Values estimated by a neural network (not calculations).

Within ML-r2SCAN+rVV10, orthorhombic Na2AgAu [No. 63] is found to have a predicted band gap Eg of 0.00 eV.
Within ML-DFT (r2SCAN), rhombohedral InCoIr5Al3 [No. 160] is found to have a predicted band gap Eg of 0.00 eV.
Within ML-r2SCAN+U, tetragonal FeTi(DyO3)2 [No. 115] (remark: 4f levels left out) is found to have a predicted band gap Eg of 1.84 eV.
monoclinic Ta6Ir5Pt2Sn4Ga3 [No. 5] was studied in ML-DFT (r2SCAN), where its predicted band gap Eg equals 1.01 eV.
Within ML-DFT (r2SCAN), orthorhombic Sc3SbTe2 [No. 71] is found to have a predicted band gap Eg of 0.00 eV.
Within ML-r2SCAN+rVV10, trigonal Ca2Ba2AsP [No. 156] is found to have a predicted band gap Eg of 0.00 eV.
Within ML-r2SCAN+U, cubic CsGeO3 [No. 221] is found to have a predicted band gap Eg of 0.00 eV.
Within ML-DFT (r2SCAN), monoclinic Rb3Sn7Zr3S15 [No. 8] is found to have a predicted band gap Eg of 0.00 eV.